Estimates, from a fitted model

For each compound: ML-estimated atomic volume [Å³]; ML-estimated formation enthalpy [eV per atom]; ML-estimated highest Γ-point phonon frequency [cm⁻¹]; ML-estimated linear coefficient of thermal expansion [10⁻⁶/K]; ML-estimated point of fusion [K]
BaTi$_3$Co$_2$O$_{10}$, 11.58 -2.7 809 8.7 1737
Sr6Ag2V2Ru2O17 (space group P63/mmc), 13.61 -2.3 829 9.9 1545
GdPIrO, 16.17 -2.1 567 9.7 1924
AlCdBr4 (space group P-1), 32.7 -1.2 405 25.7 551
Rb$_3$SbS$_3$, 33.6 -1.1 319 29.0 906
CsInBr$_4$, 38.6 -1.4 227 31.7 682
lithium pertechnetate, 13.33 -1.7 940 39.7 721
SnHVO4, 10.37 -2.0 1579 8.9 1492
KZr$_2$PdF$_{11}$, 15.39 -3.4 702 15.4 997
AgH$_4$WC$_5$N$_2$O$_6$, 12.00 -0.64 2990 21.3 574
Nb$_3$Cu, 16.61 0.00 259 8.5 1665
NaMnF$_6$, 13.45 -2.4 665 28.3 586
VC$_4$O$_2$NH$_4$, 11.02 -0.51 3282 19.1 629
YbSe$_2$, 23.2 -1.6 193 15.1 1616
ZnPH$_3$O$_4$, 10.41 -1.6 2768 17.9 675
ErV, 21.5 0.07 185 9.7 1494
YTeO, 20.9 -2.6 478 13.6 1841
YClWO$_4$, 17.36 -2.8 925 8.5 1588
KH$_2$SNO$_3$, 12.55 -1.2 2601 33.1 627
K$_3$MgC$_2$ClO$_6$, 15.61 -2.2 1595 24.5 1066
Na$_2$DyO$_3$, 13.48 -2.6 530 17.3 1783
Bi$_3$NdO$_6$, 16.47 -1.9 615 12.9 1436
NbCuS3, 19.84 -0.9 434 10.1 1226
Mn$_2$H$_4$SNC$_6$F$_5$, 12.06 -0.9 2601 21.3 642
TbCu9Ge4, 13.91 -0.21 274 16.1 1216
FeMoHSO$_7$ (space group C2/c), 12.30 -1.6 2014 12.5 865
Mg$_6$Pd$_{16}$As$_7$, 15.75 -0.62 280 16.5 1227
NLi$_6$CoTi$_3$PO$_3$, 10.13 -1.6 701 14.2 1574
BH$_4$Ge$_3$IO$_2$, 16.83 -0.69 2815 22.3 533
CsP$_3$Se$_2$O$_{12}$, 14.71 -1.9 1171 23.9 838
Zn$_4$Ge$_3$O$_9$F$_2$ (space group P6$_3$), 11.74 -2.0 885 7.5 1482
P$_2$Se$_2$O$_{11}$, 12.27 -1.4 1207 14.6 718